Estimates for ideal, clean interfaces

Task: estimate the estimated r2SCAN+rVV10 result for P6/mmm SrPd5(0001) on P63/mmc Ti2AlC(0001).
Answer: work of separation per unit area 5.51 J m⁻²

Task: estimate the estimated r2SCAN+rVV10 result for NiAs(101̄0) with a Cr(111) overlayer.
Answer: work of separation per unit area 3.73 J m⁻²